{"formula": "Ba2MgP2", "sg": "Cmc21", "xc": "ML-r²SCAN", "largest longitudinal d [pC/N]": 9.5}
{"formula": "Ba4Lu4Al3PSe13", "sg": "P4_2nm", "xc": "ML-r2SCAN+rVV10 and r2SCAN", "largest longitudinal d [pC/N]": 6.5}
{"formula": "Al5AgTe10Se", "sg": "P1", "xc": "ML-r2SCAN+rVV10 and r2SCAN", "largest longitudinal d [pC/N]": 10.1}
{"formula": "silver magnesium indium selenide AgMg2InSe4", "sg": "I-42m", "xc": "ML-r2SCAN+rVV10 and r2SCAN", "largest longitudinal d [pC/N]": 5.8}
{"formula": "HgZn2TeS2", "sg": "Cmc2_1", "xc": "ML-r2SCAN+rVV10 and r2SCAN", "largest longitudinal d [pC/N]": 3.7}
{"formula": "sodium tantalum tungsten sulfide Na5TaWS8", "sg": "P-4", "xc": "ML-r2SCAN+rVV10 and r2SCAN", "largest longitudinal d [pC/N]": 7.5}
{"formula": "Bi4O3S3", "sg": "Cm", "xc": "ML-r2SCAN+rVV10 and r2SCAN", "largest longitudinal d [pC/N]": 34.8}
{"formula": "MgInGaTe3Se", "sg": "P1", "xc": "ML-r2SCAN+rVV10 and r2SCAN", "largest longitudinal d [pC/N]": 4.3}
{"formula": "AlVGeO6", "sg": "Aem2", "xc": "ML-r2SCAN+U and HSE06", "largest longitudinal d [pC/N]": 4.0}
{"formula": "ZnInAlTe3Se", "sg": "P1", "xc": "ML-r2SCAN+rVV10 and r2SCAN", "largest longitudinal d [pC/N]": 3.0}
{"formula": "TeSeO4", "sg": "Cc", "xc": "ML-r²SCAN", "largest longitudinal d [pC/N]": 72.1}
{"formula": "Al2Hg6Ge3Te13S4", "sg": "P-4m2", "xc": "ML-r²SCAN", "largest longitudinal d [pC/N]": 8.9}